Properties predicted by machine learning (not simulated directly):

crystal	symmetry	theory	result
CsNaLiAlO3	Ama2	ML-r²SCAN	estimated minimum direct band gap 4.45 eV
Sr5Mg3Te8	R-3m, no. 166	ML-r2SCAN+rVV10	ν 0.251